The following values are all machine-learning estimates of the named functional's results, rather than calculations or measurements. Some random noise has been added.

The binding energy (neutral pair relative to its separate neutral parts, positive if bound) obtained with ML-estimated HSE06 for an extra Zr atom between lattice sites paired with F on the O sublattice at nearest-neighbour distance in CeO2 is 0.3 eV.
The defect binding energy (pair and separate parts all uncharged, positive means bound) for substitutional C on the Si site and the Ge vacancy side by side in SiGe, according to ML-estimated HSE06, is about -0.4 eV.
The binding energy (drop in energy from two distant neutral defects to one neutral pair) for the nearest-neighbour configuration of Cl at a site normally held by O and interstitial Zr in ZrO2, according to ML-estimated HSE06, is -0.86 eV.
Applied to monolayer WS2 with one La atom in place of a host W atom sitting right next to an added Ti atom on top of the layer (remark: all defects neutral), ML-estimated HSE06 gives the binding energy as 2.47 eV.
Note that the ML-estimated HSE06 binding energy (drop in energy from two distant neutral defects to one neutral pair) for α-quartz SiO2 with Sc at an interstitial site sitting right next to the V_O defect is 2.1 eV.
We report the ML-estimated HSE06 binding energy (energy released when two neutral defects form a neutral pair) for Ge containing a single Mg atom replacing Ge and an extra Mo atom between lattice sites as nearest neighbours as 2.0 eV.
